compound, symmetry, method, incompressibility [GPa]
orthorhombic Hf2Mn3Co3B8, F222, ML-r2SCAN meta-GGA, 235